Surrogate-model predictions (not simulated directly)

ML-r²SCAN+rVV10 predicts that 1T'-MoTe2 (001) on SnO2 (100) (remark: this method failed a lab check) has a work of separation of 0.36 J/m².
ML-r2SCAN gives the tetragonal Zr16CoSi7 (1 1 2) surface (P-4m2) a work function of 3.57 eV.
ML-r2SCAN gives cubic CrRuSrGa (F-43m) a bulk modulus of 77 GPa.
ML-r2SCAN predicts that the cubic HfFeAl2 (1 0 0) surface (Fm-3m) has a work function of 3.89 eV.
ML-r²SCAN+rVV10 predicts that orthorhombic C19H16O3 (Cmm2) has a mean electron effective mass of 6.6 m_e.
ML-r²SCAN with hybrid band edges gives amorphous Al0.5P0.5O1.45N0.36 on GaN (remark: a learned potential made the glass; this method failed a lab check) an electron barrier of 3.69 eV.
ML-HSE06 predicts that triclinic H24C23N8Cl2O4 (P-1) has an estimated band gap of 3.21 eV.
ML-r2SCAN predicts that the trigonal Y8In3Sn21Pd4 (01-13) surface (P-3m1) has an adsorption energy of H by r2SCAN of -0.16 eV.
ML-r2SCAN gives the cubic AcCuO3 (2 1 1) surface (Pm-3m) a surface energy of 1.31 J/m2.
an ML model of the study of adsorption in HSE06 (starting from r²SCAN's structures) gives the orthorhombic La2Pd4Ni3 (1 0 0) surface (Cmce) an adsorption energy of CO by HSE06 of -1.95 eV.
ML-r2SCAN gives trigonal Cu2BeSiSe2S2 (P31) a hole mass of 0.88 m_e.
ML-r²SCAN+rVV10 gives amorphous 77.8SnO2-19.8B2O3-2.4GeO2 (mol%) (remark: a learned potential made the glass) a density of 5.38 g/cm³.
an ML model of a dielectric-dependent hybrid + SOC predicts that the SrHfO3/KSb0.5Ta0.5O3 interface, strained to PrScO3 (001) (remark: this method failed a lab check) has a hole barrier from the first layer into the second of -0.01 eV.
ML-HSE06 predicts that orthorhombic NpTiPbNF7 (P212121) has an estimated band gap of 3.16 eV.
ML-HSE06 + SOC gives the InP0.8125As0.1875/In0.875Ga0.125As0.6875P0.3125 interface, strained to In0.375Ga0.625As (001) (remark: this method failed a lab check) an electron barrier from the first layer into the second of -0.22 eV.
ML-r2SCAN gives cubic CeNH (F-43m) a hole mass of 1.53 m_e.
ML-r²SCAN+rVV10 gives hexagonal GaN (11-20) on AgTaF6 (110) (remark: this method failed a lab check) a work of separation of 1.07 J/m².
ML-r2SCAN gives orthorhombic GdCaZrSbO7 (Imma) an estimated band gap of 3.80 eV.
an ML model of a dielectric-dependent hybrid + SOC gives the Ag0.5K0.5TaO3/SrSnO3 interface, strained to CaZr0.75Ti0.25O3 (001) (remark: this method failed a lab check) a hole barrier from the first layer into the second of 0.88 eV.
ML-r²SCAN+rVV10 predicts that the tetragonal RbTl5Ge4Te12 (1 1 2) surface (P-421c) has an ionization energy of 4.90 eV.
ML-r2SCAN gives cubic Y8ZnFeNi8Te8Au6 (P-43m) a bulk modulus of 94 GPa.
ML-r²SCAN+rVV10 with HSE06 band edges gives the YVO4 (110)/Ba4As2O (001) heterojunction a valence offset (film less substrate) of -4.14 eV.
ML-r2SCAN predicts that a film of LaIr5 on GaAs (100) has an interface energy of -0.51 J/m².
ML-RPBE predicts that the tetragonal In2AgPdAu2 (1 1 1) surface (I4mm) has an adsorption energy of OH by RPBE of 0.40 eV.
ML-r²SCAN+rVV10 gives CaF2 (111) on Ca2Ta2O7 (110) (remark: this method failed a lab check) a work of separation of 0.65 J/m².
ML-r²SCAN+rVV10 predicts that Sr(111) on V-ended SrVO3(001) (cubic perovskite structure) (remark: this method failed a lab check) has a work of separation of 2.63 J/m².
ML-r²SCAN, quasi-harmonic to first order predicts that monoclinic Mg13Sc3Co7Si7Ge28 (C2/m) has a mean linear thermal expansion at 300 K by r2SCAN of 12.3 10⁻⁶/K.
ML-r²SCAN+rVV10 gives the Os (0001)–single-layer GeSe interface a unrelaxed work of separation of 2.48 J/m².
ML-r2SCAN predicts that Mo6NiPd3N2 (P21) has a bulk modulus of 274 GPa.
ML-r2SCAN predicts that monoclinic ErTaO4 (C2/c) (300 K) has an isotopically pure lattice thermal conductivity of 5.9 W/(m K).
ML-HSE06 + SOC gives the Ga0.25Al0.75As/Ga0.5625Al0.4375As interface, strained to InP (001) (remark: this method failed a lab check) an electron barrier from the first layer into the second of -0.04 eV.
ML-r²SCAN with HSE06 band edges predicts that Mn substituting for Dy in monoclinic Sr2DyNbO6 (P21/c) (in the growth environment that most promotes this defect) (remark: further charges may be stable) has a formation energy with Fermi level in mid gap of 0.22 eV.